- Mn4Al2C (space group Pbam): ML-r²SCAN B_0 102 GPa
- Y2Cu16Al (space group R3m): ML-r²SCAN B_0 132 GPa
- monoclinic Cs2UBr5F (space group Cm, No. 8): ML-r²SCAN+U+rVV10 B_0 13.8 GPa
- CaNi12B6 (space group R-3m): ML-r²SCAN B_0 205 GPa